Estimates from a network trained on simulations for real and hypothetical materials (not calculations)

We ran ML-r2SCAN on Lu<sub>2</sub>Zn<sub>4</sub>HfO<sub>4</sub>S<sub>5</sub> (space group I-4m2) (at 300 K) and found that its anharmonic phonon linewidth as a percentage of phonon frequency (weighted by heat capacity) is 1.95.